Estimates for ideal, clean interfaces

| Compound | Theory | Remark | Result |
|---|---|---|---|
| NiSi(001) (Pnma)/CrO$_{2}$(100) (P4$_{2}$/mnm) interface | ML-estimated r2SCAN+rVV10 | - | work of separation (WoS) 2.38 J m-2 |
| Cu(111) (Fm$\bar{3}$m)/Bi$_{2}$Te$_{2}$Se(0001) (R$\bar{3}$m) interface | ML-estimated r2SCAN+rVV10 | this method failed a lab check: work of separation | work of separation (WoS) 0.99 J m-2 |
| Sn(100) (I4$_{1}$/amd)/PbI$_{2}$(0001) (P6$_{3}$mc) [4H polytype] interface | ML-estimated r2SCAN+rVV10 | this method failed a lab check: work of separation | work of separation (WoS) 0.24 J m-2 |
| Fd-3m LuRh2(110) on Fm-3m HfB12(110) | ML-estimated r2SCAN+rVV10 | - | work of separation (WoS) 5.26 J m-2 |
| Fe(110) (Im$\bar{3}$m)/Cu$_{2}$HgSiS$_{4}$(110) (Pmn2$_{1}$) interface | ML-estimated r2SCAN+rVV10 | this method failed a lab check: work of separation | work of separation (WoS) 1.85 J m-2 |
| Zn(0001) on M′-fergusonite-type YTaO$_{4}$(010) | ML-estimated r2SCAN+rVV10 | this method failed a lab check: a work of adhesion's change between two substrates | interfacial cleavage energy 0.48 J m-2 |
| CoCr$_{2}$O$_{4}$(110) (Fd$\bar{3}$m)/Sr$_{3}$SiO(100) (Pnma) interface | ML-estimated r2SCAN+rVV10 | - | work of separation (WoS) 2.4 J m-2 |
| NiSb(10$\bar{1}$0) (P6$_{3}$/mmc)/Hf(0001) (P6$_{3}$/mmc) interface | ML-estimated r2SCAN+rVV10 | - | work of separation (WoS) 2.73 J m-2 |
| I4/mmm TiAl3(112) on Pcca BiGaO3(010) | ML-estimated r2SCAN+rVV10 | this method failed a lab check: work of separation | work of separation (WoS) 0.64 J m-2 |
| Be(0001) on molybdenum disilicide-type MoSi$_{2}$(101) | ML-estimated r2SCAN+rVV10 | this method has passed no lab check, and failed one on pairs that react | interfacial cleavage energy 2.91 J m-2 |
| Sr(001) on rutile-type IrO$_{2}$(101) | ML-estimated r2SCAN+rVV10 | this method has passed no lab check, and failed one on pairs that react | interfacial cleavage energy 2.9 J m-2 |
| TiRe(100) (Pm$\bar{3}$m)/Fe$_{2}$B(001) (I4/mcm) interface | ML-estimated r2SCAN+rVV10 | - | work of separation (WoS) 5.06 J m-2 |